Formula & Space group & Functional & Incompressibility [GPa] \\
\hline
CsCa4B3P6 & C2/m & ML-DFT-r2SCAN & 41.6 \\
TaTi4Ni & F-43m & ML-DFT-r2SCAN & 148 \\